Estimates for ideal, clean interfaces

crystal  method  remark  work of separation [J/m2]
Pm-3m TiIr3(110) on R-3m RbSmO2(10-14)  ML-estimated r²SCAN+rVV10  this method failed a lab check: work of separation  1.54
tetragonal CoPt(001)/tetragonal Sr$_{2}$Nb$_{5}$O$_{9}$(001)  ML-estimated r²SCAN+rVV10  -  1.9